Surrogate-model predictions

surrogate HSE06 run on 3C-SiC (F-43m), one Be atom in place of a host Si atom and Mn on the C sublattice on neighbouring sites finished: fixed-charge binding energy for Be_Si(-1) + Mn_C(+1) → Be_Si–Mn_C(0) = 3.01 eV
ML-HSE06 run on polar orthorhombic HfO2, B on the Hf sublattice adjacent to a single Cu interstitial finished: neutral binding energy = 5.59 eV